Values estimated by a neural network for materials that may not exist.

We ran ML-r2SCAN+rVV10 with HSE06 band edges on C2/c Ta6S(10-1) on F-43m AlP(110) (remark: this method failed a lab check) and found that its Schottky barrier Φn is 0.6 eV.

When a hexagonal NbSi2(10-10) contact to cubic InAs(110) is calculated with ML-r2SCAN+rVV10 with HSE06 band edges (remark: this method failed a lab check), the Schottky barrier Φn is -0.3 eV.

We ran ML-r2SCAN+rVV10 with HSE06 band edges on an α-V2C(110) contact to tetragonal K2HgO2(001) (remark: this method failed a lab check) and found that its Schottky barrier Φn is 0.8 eV.

When a cubic ZrIr3(111) contact to cubic BAs(111)B is calculated with ML-r2SCAN+rVV10 with HSE06 band edges (remark: this method failed a lab check), the Schottky barrier Φn is 1.3 eV.